To the reader: each result here is what a machine-learned model estimates the named functional would give, not a calculation or measurement. Some random noise has been added.

We consider the V3B2/Si(001) heterointerface hosting Cu at an interstitial site (remark: an idealized interface), for which the estimated r2SCAN interfacial segregation energy (energy at the preferred interface site, taking the semiconductor interior as zero) is about -1.65 eV.
The estimated r2SCAN prediction for the segregation energy (final minus initial energy as the dopant leaves the semiconductor interior for the best interface site) of an interface between HfGe (FeB type) and Ge(110) containing one As atom in place of a host Ge atom (remark: an idealized interface) is about -1.5 eV.
For interstitial Zr placed at the PdIn (CsCl type)-on-Ge(001) interface (remark: an idealized interface), the estimated r2SCAN dopant segregation energy is -2.3 eV.
For an interstitial Cr atom at the interface that Si(001) forms with Os (hcp) (remark: an idealized interface), we find the estimated r2SCAN best-site segregation energy to be -2.26 eV.
Question: For the Au_i defect at the interface of Ge(111) with an overlayer of Sr (fcc) (remark: an idealized interface), what is the interfacial dopant segregation energy in estimated r2SCAN? Answer: about -3.07 eV.
In this work, the segregation energy (energy change on moving the dopant from inside the semiconductor to its most stable interface site) for one In atom in place of a host Si atom at an interface site in the VSi2/Si(110) stack (remark: an idealized interface) at the estimated r2SCAN level is about -1.39 eV.
In the case of one Ru atom in an interstitial position at the interface between LaSi and Ge(001) (remark: an idealized interface), the interfacial segregation energy (energy at the preferred interface site, taking the semiconductor interior as zero) from estimated r2SCAN is about -2.9 eV.
